Estimates, from a fitted model

# ML-estimated Debye temperature [K]; ML-estimated thermal conductivity [W/(m K)]; ML-estimated bulk modulus [gigapascals]; ML-estimated melting point [K]
Nd4O 227 11.4 56 1633
EuIn3Pd2 221 23.3 80 1375
ZrInRh2 320 31.7 180 2011
Y3Fe9Co5 351 18.1 120 1540
Ba2S8Pd3 216 2.13 42 1178
La3Ni1.88Pt0.12B2N2.9 320 13.8 140 1800
SrFe2Al9 449 6.5 80 1372
Ca2Mn3As2Te2 233 2.48 42 1531
HoGa4O2 315 15.4 100 1096
Zr0.25Nb0.75 229 19.4 150 2175
I4/mmm SiAl2Pd5 316 22.9 170 1550
Mg6Si3Ge3As2P14 398 3.71 65 1219
Li3Zn2PO6 509 3.14 80 1446
NdTlAu 187 10.3 80 1360
Ga2GeS4 270 1.94 31 1090
Se6ON2S4F 164 1.09 14 416
Zn0.64Co0.36O 425 7.6 150 1761
CaBi 170 24.8 36 1332
ZnPPt3 208 14.8 180 1273
Rb3Co2Br9 128 0.65 14 708
NbGeS2 318 14.4 80 1380
Yb4Co2O9 378 4.08 150 2127
F-43m Co1.1N0.9CrGa 469 9.4 190 1442
Nb0.2Cr0.8 489 31.3 220 2021
Li2V3Bi4O12 327 1.68 78 1400
CeMn4Sb12 253 1.71 63 1117
Hf0.39Ta0.61 176 17.9 140 2481
Sb2AsPt2 235 13.2 130 1221
LaIn5Ni 236 37.9 68 1187
P63/mmc Ti0.94Au0.06 331 10.4 110 1590
Zr3CrSe6 264 1.80 63 1692
BaAg2SnS2Se2 172 0.478 35 1123